Approximate values: calculated results with some random noise added.

Method: approximate DFT (r2SCAN); property: valence band offset (Al0.5Ga0.5As less GaAs); structure: the Al₀.₅Ga₀.₅As-on-GaAs(001) heterointerface; value: -0.01 eV.
Entry for the interface of Al0.5Ga0.5As on GaAs(001): approximate hybrid DFT (HSE06) valence band offset (Al0.5Ga0.5As less GaAs) = about -0.20 eV.
Our approximate hybrid DFT (HSE06) estimate of the valence band offset (In0.25Ga0.75As less GaAs) for the interface of In0.25Ga0.75As on GaAs(001) is about 0.29 eV.
As for the interface of Si0.5Ge0.5 on Si(110) (remark: the alloy is an ordered stand-in), the valence band offset (Si0.5Ge0.5 less Si) with approximate hybrid DFT (HSE06) comes out at 0.37 eV.
In the approximate DFT (r2SCAN) description of the interface between the Si₀.₅Ge₀.₅ film and the Ge(001) substrate (remark: the alloy is an ordered stand-in), the valence band offset (Si0.5Ge0.5 less Ge) is -0.1 eV.
